La10As3CBr18 (space group Pm)
functional: ML-r²SCAN+rVV10
formation energy: -2.1 eV per atom

Co3Si3Ni5Ge4 (space group C2/m)
functional: ML-DFT-r2SCAN
predicted band gap: 0.0 eV